Estimates from a network trained on simulations for known or invented materials (not simulated directly):

With ML-r2SCAN+rVV10, we obtain for HgIn2S3I2 (space group C2) a frequency of the highest phonon mode of 353 cm^-1. With ML-r2SCAN+U, we obtain for Ba3Fe2WO9 (space group P-3m1) a frequency of the highest phonon mode of 805 cm^-1. With ML-r2SCAN+rVV10, we obtain for Ba2Sr4Hf3Zn3Se15 (space group Pmn21) a frequency of the highest phonon mode of 266 cm^-1. With ML-r2SCAN meta-GGA, we obtain for Li2SeO4 (space group C2/c) a frequency of the highest phonon mode of 946 cm^-1. Calculations on Zn3CuPtO6 (space group R-3c) with ML-r2SCAN meta-GGA yield a frequency of the highest phonon mode of 652 cm^-1. With ML-r2SCAN meta-GGA, we obtain for Cu2P (space group P4/nmm) a frequency of the highest phonon mode of 361 cm^-1. Calculations on La2Ag2TeO6Br2 (space group P21/c) with ML-r2SCAN meta-GGA yield a frequency of the highest phonon mode of 736 cm^-1. Calculations on ZnMnInO4 (space group Pmmm) with ML-r2SCAN+U yield a frequency of the highest phonon mode of 688 cm^-1. With ML-r2SCAN meta-GGA, we obtain for BaPd(SO3)2 (space group C2/c) a frequency of the highest phonon mode of 1138 cm^-1. Calculations on Mg2Pd3O8 (space group C2/m) with ML-r2SCAN meta-GGA yield a frequency of the highest phonon mode of 694 cm^-1. Calculations on TaOsSn (space group Pnma) with ML-r2SCAN meta-GGA yield a frequency of the highest phonon mode of 235 cm^-1. With ML-r2SCAN meta-GGA, we obtain for CaZnMg14O16 (space group Pmmm) a frequency of the highest phonon mode of 726 cm^-1. With ML-r2SCAN meta-GGA, we obtain for Na5USbP2O13 (space group P-1) a frequency of the highest phonon mode of 1161 cm^-1. With ML-r2SCAN meta-GGA, we obtain for La3ScS6 (space group R-3) a frequency of the highest phonon mode of 354 cm^-1. Calculations on YGaAl2S6 (space group C2/c) with ML-r2SCAN+rVV10 yield a frequency of the highest phonon mode of 528 cm^-1. Calculations on Ba3HfO5 (space group P4/mmm) with ML-r2SCAN meta-GGA yield a frequency of the highest phonon mode of 732 cm^-1. Calculations on MoIr (space group Pm-3m) with ML-r2SCAN meta-GGA yield a frequency of the highest phonon mode of 240 cm^-1. Calculations on KLi2PO4 (space group Pmn21) with ML-r2SCAN meta-GGA yield a frequency of the highest phonon mode of 1123 cm^-1. Calculations on WMoTe2O2 (space group P-6m2) with ML-r2SCAN+rVV10 yield a frequency of the highest phonon mode of 654 cm^-1. With ML-r2SCAN+rVV10, we obtain for Sr2O3 (space group Pna21) a frequency of the highest phonon mode of 809 cm^-1. With ML-r2SCAN meta-GGA, we obtain for NiMo2O7 (space group R3c) a frequency of the highest phonon mode of 1010 cm^-1. With ML-r2SCAN meta-GGA, we obtain for BaGeTeO6 (space group P312) a frequency of the highest phonon mode of 730 cm^-1. With ML-r2SCAN meta-GGA, we obtain for AgC2BrNF (space group C2/c) a frequency of the highest phonon mode of 2072 cm^-1. Calculations on Y2O3N2 (space group Cmmm) with ML-r2SCAN meta-GGA yield a frequency of the highest phonon mode of 1856 cm^-1. With ML-r2SCAN+rVV10, we obtain for NbF5 (space group Pnma) a frequency of the highest phonon mode of 808 cm^-1. Calculations on LiEuF4 (space group I41/a) with ML-r2SCAN meta-GGA yield a frequency of the highest phonon mode of 570 cm^-1. Calculations on Pd3AuTe6 (space group R3) with ML-r2SCAN meta-GGA yield a frequency of the highest phonon mode of 170 cm^-1. With ML-r2SCAN meta-GGA, we obtain for Sc2Au7Zn12 (space group P-3) a frequency of the highest phonon mode of 222 cm^-1. Calculations on BaSrLa2In2Pt2O10 (space group P-1) with ML-r2SCAN meta-GGA yield a frequency of the highest phonon mode of 717 cm^-1. Calculations on Tc2As (space group P4/nmm) with ML-r2SCAN meta-GGA yield a frequency of the highest phonon mode of 294 cm^-1. Calculations on CaO2 (space group R-3m) with ML-r2SCAN+U+rVV10 yield a frequency of the highest phonon mode of 919 cm^-1. Calculations on MgBiO(PO4) (space group P-1) with ML-r2SCAN meta-GGA yield a frequency of the highest phonon mode of 1131 cm^-1.